Predictions of a model fitted to DFT for real and hypothetical materials (not first-principles results)

[ML-DFT (r2SCAN)] Ba3SrGe8O20 (space group R-3c): static dielectric constant = 10.4
[ML-DFT (r2SCAN)] YZnCoCu3S5 (space group R-3m): static dielectric constant = 18.6
[ML-r2SCANh] K2HgSiTe4 (space group I-42m): static dielectric constant = 11.0
[ML-DFT (r2SCAN)] Ca3GeNiO6 (space group R-3c): static dielectric constant = 14.1
[ML-r2SCAN and r2SCAN+rVV10] Sr(OH)I (space group Pnma): static dielectric constant = 7.7
[ML-r2SCAN+rVV10] Ga7Se10 (space group P-62m): static dielectric constant = 9.9
[ML-DFT (r2SCAN)] Y2BaWO7 (space group Imma): static dielectric constant = 36.8
[ML-DFT (r2SCAN)] FeIn31O32 (space group I4mm): static dielectric constant = 10.9
[ML-r2SCAN, with HSE06's ε∞] Ac2O3 (space group Ia-3): static dielectric constant = 15.7
[ML-r2SCANh] Ba5Zn2(BO3)4F2 (space group C2/c): static dielectric constant = 10.4
[ML-r2SCAN and r2SCAN+rVV10] Ca5Se4Te (space group I4/mmm): static dielectric constant = 11.0
[ML-DFT (r2SCAN)] CsNa2BTe3 (space group Pnma): static dielectric constant = 8.6